Output of a DFT surrogate for possibly hypothetical materials

According to ML-DFT-r2SCAN, F$_3$Ge$_2$N$_2$ in P$\bar{6}$m2 has an incompressibility of 43.2 GPa. At the ML-DFT-r2SCAN level, ScAu in contact with GaAs(001) shows an interfacial energy γ of -0.02 J/m2.